ML estimates for possibly hypothetical materials.

Task: estimate the ML-DFT (r2SCAN) result for Fe<sub>2</sub>PdSb<sub>3</sub> (P-4m2, #115).
Answer: lowest-energy plasmon 17 eV

Q: What does ML-DFT (r2SCAN) give for Ni<sub>9</sub>ZnZr<sub>2</sub> (P4/mmm, #123)?
A: The lowest-energy plasmon is 14 eV.

Task: estimate the ML-r2SCAN+rVV10 result for CsTe<sub>2</sub>Yb (P6<sub>3</sub>/mmc, #194).
Answer: lowest-energy plasmon 10 eV

Q: What does ML-r2SCAN+rVV10 give for GaSe<sub>3</sub>Y<sub>4</sub> (Cmmm, #65)?
A: The lowest-energy plasmon is 16 eV.

Q: What does ML-DFT (r2SCAN) give for Si<sub>3</sub>Ti<sub>4</sub>V (P-31m, #162)?
A: The lowest-energy plasmon is 19 eV.

Q: What does ML-DFT (r2SCAN) give for LaPdSn4 (Cmcm)?
A: The lowest-energy plasmon is 13 eV.

Q: What does ML-DFT (r2SCAN) give for C<sub>2</sub>MnZr (R-3m, #166)?
A: The lowest-energy plasmon is 17 eV.

Q: What does ML-DFT (r2SCAN) give for Rh3In7 (Im-3m)?
A: The lowest-energy plasmon is 13 eV.

Q: What does ML-DFT (r2SCAN) give for SrNi8P4 (P-3m1)?
A: The lowest-energy plasmon is 18 eV.

Task: estimate the ML-DFT (r2SCAN) result for CrGa<sub>8</sub>Sc<sub>2</sub>Y<sub>3</sub> (R-3m, #166).
Answer: lowest-energy plasmon 14 eV

Task: estimate the ML-DFT (r2SCAN) result for Ir<sub>4</sub>MgNb<sub>5</sub> (P4/mmm, #123).
Answer: lowest-energy plasmon 13 eV

Q: What does ML-DFT (r2SCAN) give for Hf<sub>2</sub>Pd<sub>4</sub>ScSi<sub>4</sub> (Immm, #71)?
A: The lowest-energy plasmon is 18 eV.

Q: What does ML-DFT (r2SCAN) give for Ag<sub>8</sub>InSn<sub>4</sub> (Pm-3m, #221)?
A: The lowest-energy plasmon is 10 eV.

Task: estimate the ML-DFT (r2SCAN) result for Ge<sub>3</sub>Rh<sub>5</sub> (Pbam, #55).
Answer: lowest-energy plasmon 21 eV

Task: estimate the ML-DFT (r2SCAN) result for YRhPtSn (F-43m).
Answer: lowest-energy plasmon 14 eV

Task: estimate the ML-r2SCAN+rVV10 result for Bi<sub>2</sub>Hg (C2/c, #15).
Answer: lowest-energy plasmon 11 eV